Properties predicted by machine learning for possibly hypothetical materials (not calculations).

ML-r²SCAN+rVV10 predicts that La2CdSe4 (space group Fd-3m) has an energy distance from the lowest conduction band to the next of 1.07 eV.